Surrogate-model predictions

Calculations on sodium at a titanium site next to substitutional titanium on the oxygen sublattice in anatase (TiO2) with ML-HSE06 yield a neutral complex dissociation energy of 7.18 eV.
Calculations on S in place of one O atom beside an Al atom occupying a Ga site in InGaZnO4 (P2/m) (an ordered alloy) with ML-predicted HSE06 yield a binding energy (positive if they attract) (Al_Ga(0) + S_O(0) → Al_Ga–S_O(0)) of -0.09 eV.
Calculations on diffusing Ru interstitials, q = +2 in MoS2 (bulk 2H) with ML-predicted r2SCAN yield a migration barrier of 1.44 eV.
Calculations on the As_Si-K_i pair in α-quartz SiO2 with surrogate HSE06 yield a stabilization energy of the pair in As_Si(-1) + K_i(-1) → As_Si–K_i(-2) of 0.68 eV.
Calculations on the first-neighbour pair formed by the Ta_Al substitutional defect and a single Sn atom replacing Al in wurtzite AlN with ML-predicted HSE06 yield a binding energy associated with Sn_Al(+1) + Ta_Al(0) → Sn_Al–Ta_Al(+1) of 0.71 eV.
Calculations on substitutional Fe on the Si site as a nearest neighbour of a single In atom replacing Zr in zircon (ZrSiO4) with ML-estimated HSE06 (remark: shallow levels aren't counted) yield a E(+1/0) − E_VBM of 0.29 eV.
Calculations on the nearest-neighbour configuration of B occupying one Al site and one O atom in an interstitial position in α-Al2O3 with ML-estimated HSE06 yield an energy lowering upon pairing, B_Al(0) + O_i(+1) → B_Al–O_i(+1) of 1.39 eV.
Calculations on a complex of a Be_i interstitial and a Ga atom at an interstitial site in wurtzite GaN with ML-estimated HSE06 (remark: shallow levels aren't counted) yield a transition level above valence band (+5/+3) of 1.27 eV.